Estimates, from a fitted model

Table. ML-estimated enthalpy of formation from the elements [eV/atom].
Gd₃ClO₆ is -2.96
Rb₂Ho₂PdS₂Se₄ is -1.50
Ti₃As is -0.71
P₃Pt₂ [P-3m1] is -0.55
CdSeBr6 is -0.49
CdBi is 0.01
TiSiSe₄ is -0.88
RbN is -0.13
CLLC is -2.51
Ba₂EuO₃ is -3.01
Sb₂S is -0.18
BaBe₁₃ [Fm-3c] is -0.01
TiB₃ [I4/mmm] is -0.78
Mn4Pb is 0.05
Ge₁₄Br₁₀ is -0.39
RbBrO2F2 [Pca21] is -1.15
Ca₃Ge₂O₇ is -2.79
tin(IV) chloride is -1.07
Hf₄As₃ [R-3m] is -1.05
KCl₀.₉₂Br₀.₀₈ is -2.25
Hf₁₅Ag₃Ge₉C is -0.72
CsHO₃ is -0.85
ZnH₂S₂ is -0.52
CsYF₄ is -3.98
DyY₂ is -0.07
AlIn7O12 is -2.09
K1.4Na0.6S is -1.31
Zn₃Bi₂I₁₂ is -0.53
FeNa₈WO₈ is -1.92
Ca14Ga19 [R-3c] is -0.50
ScSb₅ is -0.35
SrVZn₂Cu is -0.08